Machine-learning estimates, not calculations

formula  functional  remark  work of separation W$_{sep}$ [J/m²]
hexagonal CuS(0001)/hexagonal AlN(10$\bar{1}$0)  surrogate r2SCAN+rVV10  this method failed a lab check: work of separation  1.6
tetragonal Ba$_{4}$As$_{2}$O(110)/cubic K$_{2}$Se(111)  surrogate r2SCAN+rVV10  -  0.46